Predictions of a model fitted to DFT for possibly hypothetical materials (not calculations).

ML-r²SCAN+rVV10 run on AlZnSbTe in No. 31, (010)-oriented surface finished: isotropic surface stress f (tensile positive) = 0.3 N/m